Surrogate-model predictions

estimated r2SCAN+rVV10 run on P4/nmm TaMoN(001) on P4/nmm BaHfN2(001) (remark: this method failed a lab check: work of separation) finished: interfacial work of separation = 0.77 J/m^2
estimated r2SCAN+rVV10 run on Ti6O(0001)/SrSn(010) interface finished: interfacial work of separation = 1.57 J/m^2